Estimated by a model fitted to DFT

At the ML-HSE06 level, Cl on Si's site next to interstitial Co in diamond cubic Si (Fd-3m) (remark: shallow levels aren't counted) shows a transition level below conduction band (+1/0) of 0.41 eV.
At the estimated HSE06 level, the Cu_Ga–Re_Ga complex in zinc-blende gallium monoarsenide (remark: shallow levels aren't counted) shows a transition level below conduction band (+1/0) of 1.29 eV.
At the ML-estimated HSE06 level, the Ga_Si–Cr_i complex in 4H-carborundum (remark: shallow levels aren't counted) shows a transition level below conduction band (0/-1) of 0.09 eV.
At the surrogate HSE06 level, Zr on In's site next to interstitial Cr in bixbyite In2O3 (Ia-3) (remark: shallow levels aren't counted) shows a transition level below conduction band (+4/+3) of 1.63 eV.
At the ML-predicted HSE06 level, the Sb_Al–Sr_Al complex in corundum (aluminum(III) oxide) (remark: shallow levels aren't counted) shows a transition level below conduction band (+2/+1) of 7.64 eV.
At the estimated HSE06 level, Lu on Hf's site next to P on O's site in HfO2 (Pca21) (remark: shallow levels aren't counted) shows a transition level below conduction band (+2/0) of 3.48 eV.
According to ML-HSE06, the Ga_In–C_i complex in zinc-blende indium monophosphide (#216) (remark: shallow levels aren't counted) has a transition level below conduction band (+1/0) of 0.73 eV.
At the ML-predicted HSE06 level, Ba on Ga's site next to a vacancy of Ga in wurtzite GaN (P63mc) (remark: shallow levels aren't counted) shows a transition level below conduction band (+2/+1) of 2.72 eV.